amorphous As57Se43 by ML-r2SCAN+rVV10 (remark: a learned potential made the glass) => formation energy per atom 0.02 eV per atom
bilayer Nb2PtS6 by ML-r2SCAN+rVV10 (remark: this method failed a lab check) => work of separation W_sep 0.352 J/m^2
monoclinic KAl2SbO6 (C2/m) by ML-DFT (r2SCAN) => conduction-band effective mass 0.51 m0
tetragonal Zr3Cu16GeBr4 (I4/mmm) by ML-DFT (r2SCAN) => formation energy per atom -0.35 eV per atom
AgTaO3/SrSn0.5Ge0.5O3 on K0.5Ag0.5Ta0.25Sb0.75O3(001) by an ML model of a dielectric-dependent hybrid + spin-orbit coupling (remark: this method failed a lab check) => barrier height for electrons going from the first layer to the second layer -0.58 eV
amorphous Ge44B24Se32 by ML-r2SCAN with HSE06's shift (remark: a learned potential made the glass; this method failed a lab check) => predicted band gap energy by the Tauc method 1.01 eV
monoclinic KRbNaNiO3F3 (P2) by ML-r2SCAN+U => predicted energy band gap 1.18 eV
monoclinic O7H9N (C2/c) by ML-r2SCAN+rVV10 => conduction-band effective mass 7.3 m0
1L-Bi2Te3 in contact with In(101) by ML-r2SCAN+rVV10 with HSE06 band edges (remark: this method failed a lab check) => electron Schottky barrier -0.78 eV
CrSi/Si(110) stack, with Sc segregation by ML-r2SCAN with HSE06 band edges (remark: this method failed a lab check) => electron Schottky barrier 0.32 eV
MgNi2In2 (Pmmn) by ML-DFT (r2SCAN) => plasma frequency ωp 5.58 eV
Fe(110) on CeO2(110) (fluorite structure) by ML-r2SCAN+rVV10 with HSE06 band edges => electron Schottky barrier 0.66 eV